Learned estimates of DFT results for possibly hypothetical materials (not simulated directly):

ML-r2SCAN meta-GGA run on B7AsO12 in P2_1/c, no. 14 finished: vibrational Helmholtz free energy at 200 K = 116.2 meV/atom